Machine-learning estimates, not calculations

Q: What does surrogate HSE06 give for the nearest-neighbour configuration of the Ag_Hf substitutional defect and a single O interstitial in m-HfO2 (remark: shallow levels aren't counted)?
A: The location of ε(+1/0) above the valence band edge is 0.97 eV.